However they are worded, all statements below give machine-learned estimates of the named method's results, not calculations or measurements. Some random noise has been added.

With estimated r²SCAN, the interface segregation energy (lowest-energy interface site minus semiconductor bulk site) for substitutional arsenic on the Si site placed at the Y-on-Si(111) interface (remark: an idealized interface) is about -2.6 eV.
Q: What is the estimated r²SCAN dopant segregation energy (best interface site relative to the semiconductor interior, negative if the interface is preferred) for the Ta_i defect placed at the PdGe-on-Si(001) interface (remark: an idealized interface)? A: -2.4 eV.
Checked the estimated r²SCAN segregation energy per atom (most stable interface position minus a position inside the semiconductor) for an interstitial niobium atom placed at the NbGe2 (CrSi2 type)-on-Ge(110) interface (remark: an idealized interface) and got -3.3 eV.
Applied to the RhTe2 (relaxed from COD 1538719)/Ge(110) interface with aluminum on a host lattice site (remark: an idealized interface), estimated r²SCAN gives the segregation energy (final minus initial energy as the dopant leaves the semiconductor interior for the best interface site) as about -0.3 eV.
The bulk-to-interface transfer energy (dopant energy at the best interface site minus that in the semiconductor) for a substitutional magnesium atom at the interface of Mo on SiGe(001) (remark: an idealized interface), according to estimated r²SCAN, is about -1.92 eV.
We report the estimated r²SCAN interfacial segregation energy (energy at the preferred interface site, taking the semiconductor interior as zero) for a substitutional gallium atom placed at the ScRu-on-Ge(001) interface (remark: an idealized interface) as -0.77 eV.
The table lists the estimated r²SCAN dopant segregation energy for a single hydrogen interstitial sitting between the Bi film and the Si(111) surface (remark: an idealized interface) as about -0.9 eV.
The estimated r²SCAN data give the bulk-to-interface transfer energy (dopant energy at the best interface site minus that in the semiconductor) for an interface between TaB and SiGe(110) containing an interstitial hafnium atom (remark: an idealized interface) as -2.69 eV.
With estimated r²SCAN, the best-site segregation energy (interface minus semiconductor interior) for the Mg_Si substitutional defect placed at the YIn3-on-Si(001) interface (remark: an idealized interface) is -2.7 eV.
In this work, the segregation energy (final minus initial energy as the dopant leaves the semiconductor interior for the best interface site) for the Al_Si substitutional defect placed at the ZrGe (FeB type)-on-Si(001) interface (remark: an idealized interface) at the estimated r²SCAN level is -1.4 eV.
The estimated r²SCAN result for the best-site segregation energy (interface minus semiconductor interior) of an interface between Bi and Ge(111) containing indium at a site normally held by Ge (remark: an idealized interface) is -0.6 eV.
Estimated r²SCAN puts the segregation energy (minimum dopant energy over interface sites minus its energy within the semiconductor) for one tungsten atom in an interstitial position at the interface of Si(110) with an overlayer of Au (remark: an idealized interface) at -1.87 eV.
The estimated r²SCAN number for the segregation energy per atom (most stable interface position minus a position inside the semiconductor) of tellurium on the Si sublattice placed at the V4As3-on-Si(111) interface (remark: an idealized interface) is -2.50 eV.
Based on estimated r²SCAN, the segregation energy (final minus initial energy as the dopant leaves the semiconductor interior for the best interface site) for the Se_Si substitutional defect at the Si(001) face beneath a layer of alpha-FeSi2 (remark: an idealized interface) is estimated at -1.2 eV.
